Estimates, from a fitted model

For each compound: ML-estimated melting point [K]; ML-estimated volume per atom V₀ [Å³]; ML-estimated highest Raman-active frequency [cm-1]
FON, 169, 14.51, 1730
Mg5Cu3, 889, 17.59, 306
MoS4, 742, 22.7, 549
NaReSe4, 854, 25.3, 306
Rb2PdCl5.9Br0.1, 693, 27.1, 343
CaLi2CSeN2, 1109, 15.48, 1789
IrAl5 (C2/m), 1449, 16.22, 446
CdRb2I4, 690, 45.6, 144
AuP, 967, 20.2, 429
NiFeP, 1307, 11.28, 426
AlLaNaF7, 1120, 12.90, 630
TbSi2Pt2, 1978, 16.94, 415
HO2, 247, 10.24, 3355
La2CuGe6 (Cmmm), 1272, 21.0, 239
Si3Ru7, 1982, 13.11, 409
BeCs2SeCl8, 614, 29.9, 492